Machine-learning estimates for possibly hypothetical materials (not calculations)

According to ML-r²SCAN, amorphous Cu60Si40 oxynitride with 32% N (remark: a learned potential made the glass) has a static relative permittivity of 9.7.
According to ML-r²SCAN, a Tb3SiGeTe8I(110) slab in C2/c, monoclinic (from the bulk band edges) (remark: 4f levels left out) has an IP of 5.69 eV.
According to ML-r²SCAN with HSE06's shift, Pb21Al20.6Hf2.2O56.2 glass (remark: a learned potential made the glass; this method failed a lab check) has a predicted optical band gap (Tauc) of 3.29 eV.
At the ML-r²SCAN level, MnCaN2 in Pnma, orthorhombic shows a resistivity ρ at 300 K of 86 micro-ohm cm.
At the ML-r²SCAN with hybrid band edges level, the a-Hf0.6La0.4O1.54N0.17–GaAs interface (remark: a learned potential made the glass; this method failed a lab check) shows a conduction-band offset ΔEc (insulator relative to the semiconductor) of 1.92 eV.
At the ML-HSE06 level, PaH5 in P21/c, monoclinic shows a predicted electronic band gap of 0.84 eV.
According to ML-r²SCAN, Au2Y7Te2 in Imm2, orthorhombic has a predicted electronic band gap of 0.00 eV.
According to ML-r²SCAN, the (112) surface of BaAu2InSn in Pmmm has a surface formation energy of 0.60 J m⁻².
According to ML-r²SCAN+rVV10 on a learned potential's paths, K migration by the interstitial mechanism in KV3Te3 in P-1 (charge: 1, path: the easiest) has a diffusion barrier of 0.26 eV.
According to ML-r²SCAN, Zn3Se2O in Cc has a shear modulus μ of 31.4 GPa.
At the ML-r²SCAN level, HfMnGeO5 in P-1, triclinic (temperature: 300) shows a lattice contribution to the thermal conductivity at 300 K (directional average, single isotope per element, r2SCAN + BTE) of 2.83 W/m-K.
At the ML-r²SCAN level, Ge dissolved in Cu at 550 K shows a free energy of grain boundary segregation of -0.39 eV.
According to ML-r²SCAN, Ru2NbSm in P4/mmm, tetragonal has a resistivity ρ at 300 K of 22.0 micro-ohm cm.
At the ML-DD-RSH-CAM level, Ir_O in PtSi15O32 in C2, monoclinic (remark: further charges may be stable) shows a (0/-) acceptor level above the valence band of 5.10 eV.
At the ML-r²SCAN level, Sc5Co4Zn in P4/mmm shows a plasma energy ħω_p of 3.58 eV.
At the ML-r²SCAN+rVV10 with HSE06 band edges level, single-layer Bi2Te3/Sb(01-12) (remark: this method failed a lab check) shows an electron Schottky barrier of -0.62 eV.
At the ML-r²SCAN level, a LaLuO3(11-20) slab in P63cm, hexagonal shows an IP of 5.05 eV.
According to ML-r²SCAN+rVV10, amorphous La44Al36B12Mo8 oxynitride with 40% N (remark: a learned potential made the glass) has a density ρ of 5.03 g/cm^3.
At the ML-r²SCAN+U, with PBEsol+U's ε∞ level, CoSrC2O6 in P42/nmc, tetragonal shows a static dielectric constant κ of 9.2.
According to ML-r²SCAN+rVV10 with HSE06 band edges, the Mg-terminated KMgF3(001)–Ta(110) interface has an electron Schottky barrier of 3.54 eV.
At the ML-HSE06 level, gallium-germanium-tellurium-sulfur glass (7 at.% Ga, 4 at.% Ge, 33 at.% Te and 56 at.% S) (remark: a learned potential made the glass) shows a predicted E_gap (excl. tail states) of 1.59 eV.
According to ML-HSE06+SOC, a Ge0.96875Sn0.03125/Si0.65625Ge0.34375 heterostructure, strained to Si0.5Ge0.5 (001) (remark: this method failed a lab check) has a VBO (first layer − the second layer) of 0.69 eV.
At the ML-r²SCAN level, SnLaK3F10 in Immm, orthorhombic shows an electronic dielectric permittivity εel (r2SCAN meta-GGA) of 2.05.
At the ML-r²SCAN level, AgGe3SbTe5 in R3m shows a lattice contribution to the thermal conductivity at 300 K (directional average, single isotope per element, r2SCAN + BTE) of 0.75 W/m-K.
At the ML-r²SCAN level, TiZr5N2 in Pmmm, orthorhombic shows a shear modulus μ of 80 GPa.
According to ML-r²SCAN, quasi-harmonic to first order, C10H8N2O3S in P-1, triclinic has an αV/3 at 300 K (r2SCAN) of 20.7 ×10⁻⁶ K⁻¹.
According to ML-r²SCAN, a Mo3Co2Mn2P22(21-30) slab in P-62m, hexagonal has an E_vac − EF of 5.02 eV.
According to ML-r²SCAN, v_In× in InRu2Te in P21/c, monoclinic (In-rich) has a formation energy E_f of 2.40 eV.
At the ML-r²SCAN level, amorphous SiO2/HfO2 with an oxide layer of 75% Yb and 25% Y (remark: a learned potential made the glass; this method failed a lab check; the HfO2 is largely crystalline) shows a Vth change of -0.297 V.
According to ML-r²SCAN, ScCuS2 in P3m1, trigonal has an electronic dielectric permittivity εel (r2SCAN meta-GGA) of 9.3.
At the ML model of the study of adsorption in HSE06+D4 (starting from r²SCAN+rVV10's structures) level, an AlMgLa3S7(10-10) slab in P63, hexagonal shows a CO adsorption energy (HSE06+D4) of -0.50 eV.
According to ML-r²SCAN, Al4SbP3 in Amm2, orthorhombic (temperature: 300) has a lattice contribution to the thermal conductivity at 300 K (directional average, single isotope per element, r2SCAN + BTE) of 35 W/m-K.